Estimated by a model fitted to DFT

[ML-r2SCAN+rVV10] Im-3m Mo(100) on Pbam Ti9Se2(100): work of separation per unit area = 5.31 J m-2